Estimates from a network trained on simulations for known or invented materials (not simulated directly).

Crystal, Method, Remark, Interfacial work of separation [J/m²]
tetragonal CdGeAs₂(100) on a cubic MgAl₂O₄(110) substrate, ML-r2SCAN+rVV10, this method failed a lab check, 0.87
P63/mmc BN(0001) on Ia-3 Sc2O3(110), ML-r2SCAN+rVV10, this method failed a lab check, 0.47
orthorhombic NiGe(001) on a spinel MgSc₂S₄(110) substrate, ML-r2SCAN+rVV10, this method failed a lab check, 0.95
"orthorhombic Ag₃Sn(100) on a rhombohedral CsICl₂(11-20) substrate, coincidence cell 2", ML-r2SCAN+rVV10, this method failed a lab check, 0.43
tetragonal Ca₄As₂O(001) on an orthorhombic CaNb₂O₄(011) substrate, ML-r2SCAN+rVV10, this method failed a lab check, 1.30
monoclinic AlGa₃N₄(010) [wurtzite (11-20)] on a tetragonal MgF₂(110) substrate, ML-r2SCAN+rVV10, this method failed a lab check, 0.97
orthorhombic TiGe₂(010) on a trigonal Ta₂C(10-10) substrate, ML-r2SCAN+rVV10, this method failed a lab check, 4.02
"monoclinic TiS₃(001) on a rhombohedral KPrS₂(0001) substrate, coincidence cell 2", ML-r2SCAN+rVV10, this method failed a lab check, 0.29
L21 Co₂FeAl(110) on a hexagonal LaCu₂(10-11) substrate, ML-r2SCAN+rVV10, this method failed a lab check, 2.86
cubic SrHg(100) on a rhombohedral Ga₂O₃(0001) substrate, ML-r2SCAN+rVV10, this method failed a lab check, 2.26
bcc Li(111) on a hexagonal Sm(0001) substrate, ML-r2SCAN+rVV10, this method failed a lab check, 1.33
tetragonal YSi₂(103) on an InSe(0001) [P6₃/mmc] substrate, ML-r2SCAN+rVV10, this method failed a lab check, 0.34
cubic HfN(100) on an A15 Nb₃Te(110) substrate, ML-r2SCAN+rVV10, this method failed a lab check, 3.31
C15 NdMg₂(110) on a cubic BeSe(110) substrate, ML-r2SCAN+rVV10, this method failed a lab check, 1.14
fcc Pd(111) on an orthorhombic Sr₂Sn(001) substrate, ML-r2SCAN+rVV10, this method failed a lab check, 2.54
cubic BaF₂(110) on an orthorhombic ScAlO₃(100) substrate, ML-r2SCAN+rVV10, this method failed a lab check, 0.93